Estimates from a network trained on simulations for real and hypothetical materials (not first-principles results)

Task: estimate the ML-r²SCAN+rVV10 shifted to the HSE06 gap result for tetragonal NpSr₂InBr₈ (space group I-4).
Answer: Abbe number 28.9

Q: What does ML-r²SCAN+rVV10 shifted to the HSE06 gap give for triclinic O₁₄N₄Br₄F₆ (space group P-1)?
A: The Abbe number is 9.4.

Task: estimate the ML-r²SCAN shifted to the HSE06 gap result for Fr2NaCrH6 (space group P-3m1).
Answer: Abbe number 29.8

Q: What does ML-r²SCAN+U+rVV10 shifted to the HSE06 gap give for trigonal ZnSr₂I₆ (space group P-31m)?
A: The Abbe number is 18.8.

Task: estimate the ML-r²SCAN shifted to the HSE06 gap result for monoclinic Ga₂LaBTe₆ (space group C2/c).
Answer: Abbe number 6.9

Task: estimate the ML-r²SCAN+rVV10 shifted to the HSE06 gap result for monoclinic C₆H₄FNO (space group P2₁/c).
Answer: Abbe number 15.6

Q: What does ML-r²SCAN+rVV10 shifted to the HSE06 gap give for monoclinic C₆H₂BrF₃ (space group Pc)?
A: The Abbe number is 26.2.

Task: estimate the ML-r²SCAN shifted to the HSE06 gap result for Ba2Gd(AlO3)2Cl (space group P63/mmc).
Answer: Abbe number 48.1